Rough figures, taken from calculations and perturbed at random.

The approximate PBE0 number for the triple donor level (+2/+3) above Ev of the W(In) defect in bixbyite indium oxide (remark: at or just beyond a band edge in HSE06) is about 3.1 eV.
In approximate r2SCAN meta-GGA, the energy at the top of the highest solute-atom jump associated with diffusion of O-site C via O vacancies in rutile tin dioxide (No. 136, neutral, unpaired electrons: 2) (remark: At the lowest form or the saddle a carrier is only weakly bound, and spreads over much of the supercell) is about 2.43 eV.
When Ti(i) diffusion in zinc-blende ZnS (No. 216, +1 charge state, unpaired electrons: 3) (remark: If the spin changes on the way, to 1 unpaired electrons, the barrier in r2SCAN could be as low as 1.22 eV; If the spin changes on the way, to 1 unpaired electrons, the barrier in HSE06 could be as low as 1.34 eV) is treated with approximate HSE06 hybrid DFT, the migration barrier in all three dimensions is 1.6 eV.
Q: What is the approximate r2SCAN+rVV10 work of separation for an yttrium diboride (10-11) [P6/mmm]/ScRh3(111) [Pm-3m] junction? A: about 3.27 J/m².
Going by approximate r2SCAN with hybrid band edges, the ΔEc (Ba0.8Ga0.2O0.8N0.2 relative to 3C-SiC) for a-Ba0.8Ga0.2O0.8N0.2 in contact with 3C-SiC (remark: a learned potential made the glass; this method failed its lab check) should be about 0.57 eV.
Our approximate HSE06 hybrid DFT estimate of the association energy (energy cost of separating the pair) for neutral pair from neutral constituents for the Mn(Ga)-Li(i) associate in α-gallium nitride is about 2.45 eV.
